# A fitted model's guesses for known or invented materials

We ran ML-r2SCAN+U and HSE06 on the nickel hafnium oxide Ni2HfO4 (Cmcm) and found that its low-frequency dielectric constant is 18.
We ran ML-HSE06 + SOC on the junction between MgZnO (Mg content 12.5%) and AlGaN (Al content 31.25%) grown on In0.25Al0.75N(0001) (remark: this method failed a lab check) and found that its VBO (first layer − the second layer) is 0.2 eV.
When the copper zinc phosphide Cu2ZnP8 (P4/m) (300 K) is calculated with ML-r²SCAN, the isotopically pure κph is 1.4 W/(m·K).
We ran ML-r²SCAN on a neutral N vacancy in CaAlGeN3 (Cc) (N-rich) and found that its ΔEf is 3.5 eV.